Estimates for ideal, clean interfaces

With surrogate r2SCAN+rVV10, we obtain for a V3Sn(100) (Pm-3n)/ZnTiO3(10-14) (R-3) junction (remark: this method failed a lab check: work of separation) a work of separation (WoS) of 2 J m-2.
With surrogate r2SCAN+rVV10, we obtain for a SrTe(100) (Fm-3m)/Ca3SnO(110) (Pm-3m) junction a work of separation (WoS) of 0.6 J m-2.
With surrogate r2SCAN+rVV10, we obtain for a PdCoO2(01-12) (R-3m)/OsAl2(101) (I4/mmm) junction (remark: this method failed a lab check: work of separation) a work of separation (WoS) of 2.6 J m-2.
Calculations on the Ti(0001)/quartz-structured SiO2(0001) interface with surrogate r2SCAN+rVV10 (remark: this method failed a lab check: a work of adhesion's change between two substrates) yield an interfacial cleavage energy of 0.4 J m-2.
With surrogate r2SCAN+rVV10, we obtain for a TiAl(101) (P4/mmm)/MoS2(0001) (P63/mmc) junction (remark: this method failed a lab check: work of separation) a work of separation (WoS) of 1.2 J m-2.
Calculations on F-43m AlP(110) on Pm-3m Sr3BiN(110) with surrogate r2SCAN+rVV10 yield a work of separation (WoS) of 0.9 J m-2.
With surrogate r2SCAN+rVV10, we obtain for CoAl(110) on Sr-ended SrSnO3(010) (orthorhombic perovskite structure) (remark: this method failed a lab check: a work of adhesion's change between two substrates) an interfacial cleavage energy of 1 J m-2.
Calculations on a Li(111) (Im-3m)/Ca(111) (Fm-3m) junction with surrogate r2SCAN+rVV10 yield a work of separation (WoS) of 0.9 J m-2.
With surrogate r2SCAN+rVV10, we obtain for an Au(100) (Fm-3m)/LiRhO2(10-14) (R-3m) junction (remark: this method failed a lab check: work of separation) a work of separation (WoS) of 1.5 J m-2.
Calculations on a SmRh(100) (Pm-3m)/AlAsO4(01-12) (P3121) junction with surrogate r2SCAN+rVV10 (remark: this method failed a lab check: work of separation) yield a work of separation (WoS) of 2.9 J m-2.
With surrogate r2SCAN+rVV10, we obtain for an YGe(001) (Cmcm)/HfB12(100) (Fm-3m) junction a work of separation (WoS) of 2.7 J m-2.
With surrogate r2SCAN+rVV10, we obtain for an Al(100) (Fm-3m)/RbO(013) (Immm) junction (remark: this method failed a lab check: work of separation) a work of separation (WoS) of 0.3 J m-2.